Rough figures, taken from calculations and perturbed at random

With approximate r2SCAN, we obtain for Ta migration by the interstitial mechanism in HfZrO4 (Pc) (ordered ferroelectric, charge +5) (remark: The r2SCAN search in the smaller supercell gave a path whose top lies 0.3 eV above this path's highest saddle in that same cell; r2SCAN's barrier changed by -0.65 eV from the smaller supercell to the larger, so it may not be converged in the cell's size) a migration barrier (along [1 0 -1]) of 2.63 eV.
With approximate r2SCAN, we obtain for Ga migration by the interstitial mechanism in SiO2 (P3221) (α-quartz, charge +3) a migration barrier (along [0 0 1]) of 0.25 eV.
Calculations on migration of the N interstitial in CdTe (F4̄3m, No. 216) (zinc-blende, q=+1, unpaired electrons: 2) with approximate HSE06 yield a migration barrier (in all three dimensions) of 0.65 eV.
Calculations on migration of the Sb interstitial in Al₂O₃ (R3̄c, No. 167) (corundum, q=-1) with approximate r2SCAN (remark: In r2SCAN a form with the displaced host atom further from the guest, or the host further rearranged, lies up to 0.2 eV below the lowest compact form) yield a migration barrier (in all three dimensions) of 1.1 eV.
With approximate r2SCAN, we obtain for migration of the Ar interstitial in ZnO (P6₃mc, No. 186) (wurtzite, q=0) a migration barrier (within the (0 0 1) plane) of 0.26 eV.
With approximate r2SCAN, we obtain for migration of the Ni interstitial in Y₂O₃ (Ia3̄, No. 206) (bixbyite, q=0) a migration barrier (in all three dimensions) of 1.63 eV.
With approximate r2SCAN, we obtain for migration of the C interstitial in Ni (Fm3̄m, No. 225) (fcc) a migration barrier (in all three dimensions) of 1.78 eV.
With approximate r2SCAN, we obtain for migration of the He interstitial in CoSi₂ (Fm3̄m, No. 225) (fluorite-type) a migration barrier (in all three dimensions) of 4.07 eV.
Calculations on Ta migration by the interstitial mechanism in ZnTe (F-43m) (zinc-blende, charge +1, unpaired electrons: 2) with approximate r2SCAN (remark: The search reached its limit of time before it had tried every likely hop, so a lower path is likelier than usual) yield a migration barrier (in all three dimensions) of 1.81 eV.
With approximate HSE06, we obtain for Ar migration by the interstitial mechanism in CaF2 (Fm-3m) (fluorite-type, charge 0) a migration barrier (in all three dimensions) of 1.21 eV.
Calculations on migration of the S interstitial in ZnSe (F4̄3m, No. 216) (zinc-blende, q=0) with approximate r2SCAN yield a migration barrier (in all three dimensions) of 0.65 eV.
Calculations on migration of the H interstitial in LaAlO₃ (R3̄c, No. 167) (rhombohedral, q=-1) with approximate r2SCAN yield a migration barrier (within the (0 0 1) plane) of 1.44 eV.
Calculations on migration of the Ar interstitial in WS₂ (P6₃/mmc, No. 194) (bulk 2H, q=0) with approximate HSE06 (remark: r2SCAN's barrier changed by -0.38 eV from the smaller supercell to the larger, so it may not be converged in the cell's size) yield a migration barrier (within the (0 0 1) plane) of 1.68 eV.
With approximate r2SCAN, we obtain for Au migration by the interstitial mechanism in BN (P63/mmc) (hexagonal, charge -1) a migration barrier (within the (0 0 1) plane) of 0.22 eV.
With approximate r2SCAN, we obtain for migration of the In interstitial in AlAs (F4̄3m, No. 216) (zinc-blende, q=+1) a migration barrier (in all three dimensions) of 0.28 eV.
Calculations on migration of the Ta interstitial in SrTiO₃ (I4/mcm, No. 140) (tetragonal, q=+5) with approximate r2SCAN yield a migration barrier (in all three dimensions) of 4.08 eV.
Calculations on N migration by the interstitial mechanism in GaSb (F-43m) (zinc-blende, charge 0, unpaired electrons: 1) with approximate r2SCAN (remark: The search reached its limit of time before it had tried every likely hop, so a lower path is likelier than usual; The final single points moved r2SCAN's barrier by +0.23 eV, so it depends on the k-points, or on which electronic state a run finds) yield a migration barrier (in all three dimensions) of 0.14 eV.
Calculations on Sc migration by the vacancy mechanism in Ga2O3 (C2/m) (β-phase, on Ga's site, paired with a vacancy of Ga, charge -3) with approximate r2SCAN (remark: r2SCAN's barrier changed by -0.47 eV from the smaller supercell to the larger, so it may not be converged in the cell's size) yield a migration barrier (along [0 1 0]) of 1.41 eV.
Calculations on vanadium migration by the interstitial mechanism in InP (F-43m) (zinc-blende, charge +3, unpaired electrons: 2) with approximate HSE06 (remark: The program warned of excitonic_instability at the lowest form or on the highest hop, so an electronic state may not be the lowest) yield a migration barrier (in all three dimensions) of 1.3 eV.
With approximate HSE06, we obtain for migration of the Fe interstitial in SnO₂ (P4₂/mnm, No. 136) (rutile, q=+3, unpaired electrons: 5) a migration barrier (along [0 0 1]) of 0.44 eV.
With approximate r2SCAN, we obtain for migration of the Co interstitial in SiC (P6₃mc, No. 186) (4H, q=+1, unpaired electrons: 2) a migration barrier (within the (0 0 1) plane) of 1.66 eV.
With approximate r2SCAN, we obtain for diffusion of the W_Ta-V_Ta complex in TaN (P6̄m2, No. 187) (WC-type) a migration barrier (along [0 0 1]) of 4.01 eV.
With approximate HSE06, we obtain for migration of the Zr interstitial in La₂O₃ (P3̄m1, No. 164) (hexagonal, q=+2, unpaired electrons: 2) a migration barrier (within the (0 0 1) plane) of 1.44 eV.
Calculations on migration of the Au interstitial in AlN (P6₃mc, No. 186) (wurtzite, q=+1) with approximate r2SCAN yield a migration barrier (within the (0 0 1) plane) of 1.44 eV.
Calculations on K migration by the interstitial mechanism in In2O3 (Ia-3) (bixbyite, charge +1) with approximate r2SCAN yield a migration barrier (in all three dimensions) of 1.61 eV.
Calculations on migration of the Na interstitial in MoS₂ (P6₃/mmc, No. 194) (bulk 2H, q=+1) with approximate r2SCAN (remark: r2SCAN's barrier changed by -0.16 eV from the smaller supercell to the larger, so it may not be converged in the cell's size) yield a migration barrier (within the (0 0 1) plane) of 0.68 eV.
With approximate r2SCAN, we obtain for diffusion of the Ca_Be-V_Be complex in BeO (P6₃mc, No. 186) (wurtzite, q=-2) a migration barrier (within the (0 0 1) plane) of 2.58 eV.
With approximate HSE06, we obtain for migration of the Sb interstitial in HfSiO₄ (I4₁/amd, No. 141) (zircon-type, q=-1) a migration barrier (along [0 0 1]) of 0.67 eV.
With approximate HSE06, we obtain for migration of the Sn interstitial in HfO₂ (P2₁/c, No. 14) (monoclinic, q=+4) a migration barrier (within the (-1 0 2) plane) of 2.28 eV.
With approximate r2SCAN, we obtain for migration of the Ti interstitial in GeO₂ (P3₁21, No. 152) (α-quartz, q=+4) a migration barrier (along [0 0 1]) of 1.17 eV.
With approximate r2SCAN, we obtain for Mn migration by the interstitial mechanism in InGaZnO4 (P2/m) (ordered crystalline, charge +2, unpaired electrons: 5) (remark: In r2SCAN a form with the displaced host atom further from the guest, or the host further rearranged, lies up to 0.4 eV below the lowest compact form) a migration barrier (along [0 1 0]) of 1.31 eV.
Calculations on F migration by the interstitial mechanism in ZrSiO4 (I41/amd) (zircon-type, charge +1) with approximate r2SCAN (remark: At the highest saddle the closed shell isn't the lowest electronic state) yield a migration barrier (along [0 1 0]) of 1.6 eV.